# Output of a DFT surrogate for materials that may not exist (not first-principles results)

Calculations on LiNpSb2 (P4/nmm) with ML-DFT (r2SCAN) yield a G of 30 GPa.
Calculations on SrLa5W2O12Cl5 (P-1) with ML-DFT (r2SCAN) yield a hole effective mass of 4 mₑ.
Calculations on monolayer BiOCl on Y(0001) with ML-r2SCAN+rVV10 with HSE06 band edges (remark: this method failed a lab check) yield an n-type SBH of 0.3 eV.
With ML-r2SCAN+rVV10, we obtain for Ba2Ca4La3Fe3 (R-3m) an incompressibility of 20 GPa.